Estimates, from a fitted model

# ML-estimated elastic modulus E [GPa]; ML-estimated thermal conductivity λ [W/(m K)]; ML-estimated formation enthalpy [eV atom⁻¹]
CrMnPd | 160, 20.0, -0.21
Zn3N | 110, 19.2, 0.02
SbNbCr2O8 | 270, 5.1, -2.31
Cr2CuC | 230, 10.5, -0.02
Mg(CoGe)2 | 170, 38.4, -0.26
BaSm2Al2O7 | 240, 3.16, -3.63
Zr4TiC3 | 250, 23.5, -0.91
Zr0.054Ti0.486Ta0.22V0.24C | 470, 18.3, -0.81